Read every value below as a machine-learned estimate of what the stated method would give, not as a calculation or measurement. Some random noise has been added.

Next is the Nb interstitial bound to a vacancy with two In on neighbouring lattice sites in Si (Fd-3m) (remark: all defects neutral), where ML-estimated HSE06 puts the stepwise interstitial binding energy at about 1.8 eV.
This section concerns the Os(0001)/Nb2O5(111) (B-type pentoxide structure) boundary decorated with Al at an areal density of 4.0 nm^-2 (remark: this method failed a lab check: a work of adhesion's change between two substrates), whose work of separation in ML-estimated r2SCAN+rVV10 is 2.43 J/m2.
Within ML-estimated r2SCAN, the interface segregation energy for an interface between Ni3Sn4 and Si(111) containing C occupying one Si site (remark: an idealized interface) comes to 0.0 eV.
If you need the neutral-pair binding energy for a single Cl atom replacing Si in the first coordination shell of a single Cd atom replacing Si in silicon, ML-estimated HSE06 gives 2.53 eV.
Our ML-estimated r2SCAN estimate of the best-site segregation energy (interface minus semiconductor interior) for an interstitial Cl atom where amorphous Zr0.6Tm0.4O1.54N0.17 meets Si(001) (remark: an idealized interface; a learned potential made the glass) is -3.41 eV.
For reference, the ML-estimated r2SCAN+rVV10 relaxed work of separation (cost per unit area of detaching the film, with the impurity on the more favourable face) for Zn(0001) bonded to anti-CdI2-type Ta2C(01-12) with 9.9e14 Mg atoms per square centimetre in between (remark: this method has passed no lab check, and failed one on pairs that react) is 2.0 J/m2.
For reference, the ML-estimated r2SCAN+rVV10 relaxed separation energy per unit area for β-YF3-type YF3(010) covered first with 9.9e14 O atoms per square centimetre and then with Sn(100) (remark: this method failed a lab check: a work of adhesion's change between two substrates) is about 0.7 J/m2.
